At the ML-r2SCAN+rVV10 with HSE06 band edges level, F-43m AlP(110) on P-31m CaSb2O6(10-11) shows a valence offset (film less substrate) of 3.1 eV.
According to ML-r²SCAN, largely disordered AlHf on amorphous HfO2 (remark: a learned potential made the glass; this method failed a lab check) has an effective work function of 3.6 eV.
According to ML-r2SCAN+U and HSE06, La3MoO6 [P63/mcm] has an electronic permittivity of 4.4.
At the ML-r2SCAN+rVV10 level, amorphous 56.3ZnO–19.8In2O3–24ZrO2 (mol%) (remark: a learned potential made the glass) shows a formation energy of -2.1 eV/atom.
According to ML-r²SCAN, Y2MnIr [C2/m] has an estimated band gap of 0.0 eV.
At the ML-r2SCAN+rVV10 with HSE06 band edges level, the BaO-terminated BaTiO3 (001)/Mo (110) interface shows an electron barrier of 0.6 eV.
According to ML-r²SCAN, Cs2RbCuWTeS4 [P21/m] (remark: without LO-TO splitting) has a top optical phonon of 480 cm⁻¹.
At the ML-r2SCAN with HSE06 band edges level, the Be2Fe/Si (111) metal-semiconductor junction (remark: this method failed a lab check) shows an electron barrier of 0.5 eV.
According to ML-r2SCAN+rVV10, Cu4Te2OS [I-42m] has an estimated band gap of 0.0 eV.
At the ML-r2SCAN with HSE06 band edges level, chromium substituting for gallium (Cr_Ga) in LaGaO3 [R-3c] (in the growth regime where the defect forms most readily) (remark: further charges may be stable) shows a formation energy with Fermi level in mid gap of -0.1 eV.
At the ML-HSE06 with spin–orbit coupling level, an In0.25Al0.25Ga0.5As/In0.875Al0.125As0.1875P0.8125 heterostructure, (001) orientation, at the in-plane lattice constant of InP (remark: this method failed a lab check) shows an electron barrier from the first layer into the second of 0.0 eV.
At the ML-r2SCAN+rVV10 with HSE06 band edges level, Ti5Se4 (100) (I4/m) on HfZrO4 (001) (P-1) [baddeleyite (001)] (remark: this method failed a lab check) shows an electron barrier of 0.9 eV.
According to ML-r2SCAN+rVV10, a Td-MoTe2 contact to single-layer GaSe has a unrelaxed work of separation of 0.2 J/m².
According to ML-HSE06 on a learned potential's paths, sulfur diffusion via vacancies in Ba2ZnS3 [C2/c] (ion charge: -2, path: the easiest) has a migration barrier of 0.9 eV.
At the ML-r²SCAN level, Ba4Pd4O11 [P1] shows an energy of formation of -1.7 eV per atom.
According to an ML model of a dielectric-dependent hybrid with spin–orbit coupling, LaAl0.25Y0.75O3/LaSc0.25In0.75O3 on La0.5Bi0.5InO3(001) (remark: this method failed a lab check) has a hole barrier from the first layer into the second of -0.1 eV.
At the ML-r2SCAN on a learned potential's paths level, oxygen diffusion via vacancies in Ca3IrO6 [R-3] (ion charge: -2, path: the easiest) shows a migration barrier of 1.4 eV.
At the ML-r2SCAN on a learned potential's paths level, S migration by the interstitial mechanism in Y6SbS4 [Cmcm] (path: the easiest) shows a migration barrier of 1.3 eV.
At the ML-r²SCAN level, a neutral hafnium vacancy (V_Hf) in Ni2HfSb [P63/mmc] (hafnium-rich environment) shows a defect formation energy of 3.3 eV.
According to ML-r²SCAN, the (10-12) surface of BaZnO2 [P3121] has an ionization potential of 4.1 eV.
According to ML-r2SCAN+rVV10, amorphous Ta72Ge28 oxide (remark: a learned potential made the glass) has a density of 6.5 g/cm³.
According to ML-r²SCAN, the (110) surface of Be3SiB2 [I-42d] (from the bulk band edges) has an ionization potential of 4.8 eV.
According to ML-r2SCAN+rVV10, BaSr2BiAs [P21/c] has a mean electron mass of 0.23 electron masses.
According to ML-r²SCAN, a-SiO2/(Ge,Zr)O_x/a-HfO2 (Ge:Zr = 75:25 in the interlayer) (remark: a learned potential made the glass; this method failed a lab check; the HfO2 is largely crystalline) has a threshold shift of -0.08 V.